# Properties predicted by machine learning for materials that may not exist (not simulated directly)

At the ML-r2SCAN+rVV10 level, non-crystalline Ta₀.₉₃Nb₀.₀₇ON (remark: a learned potential made the glass) shows a gravimetric density of 8.71 g/cm3.

According to ML-r2SCAN+rVV10, non-crystalline Y₀.₅₁B₀.₄₉O₀.₃₇N₀.₇₅ (remark: a learned potential made the glass) has an elastic modulus of 108 GPa.

At the ML-HSE06 + SOC level, In0.75Ga0.25As0.9375P0.0625/In0.625Al0.125Ga0.25As on InP0.25Sb0.75(001) (remark: this method failed a lab check) shows a ΔEv (first layer relative to the second layer) of 0.01 eV.

At the ML-DFT-r2SCAN level, Zr₆RhAu₅ (space group C2/m) shows a formation energy of -0.59 eV/atom.

According to ML-HSE06 + SOC, Al0.5625Ga0.4375As0.875Sb0.125/In0.8125Al0.1875As on GaSb(001) (remark: this method failed a lab check) has a ΔEc (second layer relative to the first layer) of -0.51 eV.

At the ML-r2SCAN and HSE06 level, EuMg₃Al₆Ga₂Te₁₆ (space group Cccm) shows an εs of 9.6.

At the ML-DFT-r2SCAN level, NaLaMgTeO₆ (space group P2₁) shows a formation energy of -2.44 eV/atom.

At the ML-r2SCAN+rVV10 with HSE06 band edges level, the MgSe₂(100)/AgYTe₂(100) interface shows a ΔEv (film relative to the substrate) of -0.73 eV.